Estimated by a model fitted to DFT

Compound	Space group	Case	Functional	Result
HfO₂	Pca2₁	Nb–O defect pair (Nb_{Hf}–Oᵢ)	ML-HSE06 hybrid DFT	binding energy (positive if they attract) (Fermi level at the conduction band's bottom) -0.18 eV
HfZrO₄	Pc	B–F defect pair (B_{Hf}–F_{O}), chemically ordered alloy	ML-estimated HSE06 hybrid DFT	binding energy (positive if they attract) (Fermi level at mid-gap) 0.83 eV
alpha-quartz SiO₂	-	P–Fe defect pair (P_{Si}–Feᵢ)	surrogate HSE06 hybrid DFT	binding energy (positive if they attract) (P_Si(+1) + Fe_i(0) → P_Si–Fe_i(+1)) 0.35 eV
zincblende BN	-	C–Mg defect pair (C_{N}–Mg_{B})	ML-predicted HSE06 hybrid DFT	binding energy (positive if they attract) (C_N(+1) + Mg_B(0) → C_N–Mg_B(+1)) 1.26 eV
α-Ge	-	Te–F defect pair (Te_{Ge}–Fᵢ)	estimated HSE06 hybrid DFT	binding energy (positive if they attract) (Te_Ge(+2) + F_i(-1) → Te_Ge–F_i(+1)) 0.79 eV
alpha-Al2O3	R-3c	Be on Al's site next to interstitial C	estimated HSE06 hybrid DFT	binding energy (positive if they attract) (Fermi level at the valence band's top) 1.36 eV
InGaZnO₄	P2/m	Be–Nb defect pair (Be_{In}–Nb_{Ga}), chemically ordered alloy	ML-HSE06 hybrid DFT	binding energy (positive if they attract) (Be_In(0) + Nb_Ga(+2) → Be_In–Nb_Ga(+2)) 0.22 eV
beta-SiC	-	Ga–N defect pair (Ga_{Si}–N_{C})	ML-predicted HSE06 hybrid DFT	binding energy (positive if they attract) (Ga_Si(-1) + N_C(+1) → Ga_Si–N_C(0)) 0.94 eV
rutile GeO2	P42/mnm	Ga on O's site next to Hf on Ge's site	ML-HSE06 hybrid DFT	binding energy (positive if they attract) (Ga_O(+1) + Hf_Ge(0) → Ga_O–Hf_Ge(+1)) 0.19 eV
cubic Sc2O3	Ia-3	As on Sc's site next to Cd on Sc's site	ML-predicted HSE06 hybrid DFT	binding energy (positive if they attract) (As_Sc(+2) + Cd_Sc(+1) → As_Sc–Cd_Sc(+3)) -0.02 eV
wurtzite GaN	P6₃mc	Ag–S defect pair (Ag_{Ga}–S_{N})	ML-estimated HSE06 hybrid DFT	binding energy (positive if they attract) (Ag_Ga(-2) + S_N(+1) → Ag_Ga–S_N(-1)) 1.41 eV
beta-Si₃N₄	-	Ag–O defect pair (Ag_{Si}–Oᵢ)	ML-HSE06 hybrid DFT	binding energy (positive if they attract) (Fermi level at mid-gap) -0.03 eV
HfSiO₄	I4₁/amd	Nb–vacancy defect pair (Nb_{Si}–Va_{Hf})	ML-estimated HSE06 hybrid DFT	binding energy (positive if they attract) (Nb_Si(+1) + v_Hf(+1) → Nb_Si–v_Hf(+2)) 0.73 eV
2H-MoS₂	P6₃/mmc	Nb–Ni defect pair (Nb_{Mo}–Niᵢ)	estimated HSE06 hybrid DFT	binding energy (positive if they attract) (between neutral defects) 1.3 eV
monoclinic Ga₂O₃	-	Si–Cr defect pair (Si_{Ga}–Crᵢ)	surrogate HSE06 hybrid DFT	binding energy (positive if they attract) (between neutral defects) 0.04 eV
monoclinic ZrO₂	-	Fe–O defect pair (Feᵢ–Oᵢ)	estimated HSE06 hybrid DFT	binding energy (positive if they attract) (Fe_i(+1) + O_i(0) → Fe_i–O_i(+1)) 0.87 eV
zinc-blende InP	F-43m	Ti on In's site next to Zn on In's site	surrogate HSE06 hybrid DFT	binding energy (positive if they attract) (between neutral defects) 1.33 eV
wurtzite AlN	P63mc	C on N's site next to Fe on Al's site	ML-HSE06 hybrid DFT	binding energy (positive if they attract) (between neutral defects) 0.88 eV
zincblende BAs	-	Ti–vacancy defect pair (Ti_{B}–Va_{B})	ML-estimated HSE06 hybrid DFT	binding energy (positive if they attract) (between neutral defects) 1.59 eV
anatase TiO2	I41/amd	S on O's site next to Ta on Ti's site	surrogate HSE06 hybrid DFT	binding energy (positive if they attract) (between neutral defects) -0.16 eV
bixbyite In₂O₃	-	Al–Cu defect pair (Al_{In}–Cuᵢ)	ML-estimated HSE06 hybrid DFT	binding energy (positive if they attract) (Al_In(+1) + Cu_i(+2) → Al_In–Cu_i(+3)) 0.34 eV
3C-GaP	-	Li–Zr defect pair (Li_{Ga}–Zr_{Ga})	ML-estimated HSE06 hybrid DFT	binding energy (positive if they attract) (Li_Ga(-2) + Zr_Ga(+1) → Li_Ga–Zr_Ga(-1)) 0.88 eV
zincblende SiGe	-	H–Pd defect pair (H_{Si}–Pd_{Ge}), chemically ordered alloy	ML-predicted HSE06 hybrid DFT	binding energy (positive if they attract) (H_Si(-2) + Pd_Ge(0) → H_Si–Pd_Ge(-2)) 1.28 eV
c-Si	-	Ag–F defect pair (Ag_{Si}–Fᵢ)	surrogate HSE06 hybrid DFT	binding energy (positive if they attract) (Ag_Si(0) + F_i(-1) → Ag_Si–F_i(-1)) 1.09 eV
zircon-type ZrSiO₄	-	As–Be defect pair (As_{Si}–Beᵢ)	ML-predicted HSE06 hybrid DFT	binding energy (positive if they attract) (As_Si(-1) + Be_i(0) → As_Si–Be_i(-1)) 1.39 eV
alpha-SnO	P4/nmm	Fe–In defect pair (Fe_{Sn}–In_{Sn})	surrogate HSE06 hybrid DFT	binding energy (positive if they attract) (Fe_Sn(+1) + In_Sn(-1) → Fe_Sn–In_Sn(0)) 0.28 eV
cubic diamond (C)	-	Hf–In defect pair (Hf_{C}–In_{C})	surrogate HSE06 hybrid DFT	binding energy (positive if they attract) (Hf_C(+1) + In_C(+1) → Hf_C–In_C(+2)) 3.54 eV
2H-WS2	P63/mmc	Sr on W's site next to Ta on W's site	surrogate HSE06 hybrid DFT	binding energy (positive if they attract) (Sr_W(0) + Ta_W(-1) + h⁺ → Sr_W–Ta_W(0)) 0.56 eV
B4 ZnO	-	N–P defect pair (N_{O}–P_{O})	ML-predicted HSE06 hybrid DFT	binding energy (positive if they attract) (Fermi level at the valence band's top) 1.03 eV
rocksalt MgO	-	As–C defect pair (As_{Mg}–C_{Mg})	surrogate HSE06 hybrid DFT	binding energy (positive if they attract) (Fermi level at the valence band's top) -0.64 eV
sinoite (Si₂N₂O)	-	B–Zr defect pair (B_{Si}–Zr_{Si})	ML-estimated HSE06 hybrid DFT	binding energy (positive if they attract) (Fermi level at mid-gap) 0.37 eV
zincblende AlAs	-	Si–Zr defect pair (Si_{Al}–Zr_{Al})	ML-estimated HSE06 hybrid DFT	binding energy (positive if they attract) (Si_Al(+1) + Zr_Al(+1) → Si_Al–Zr_Al(+2)) -0.26 eV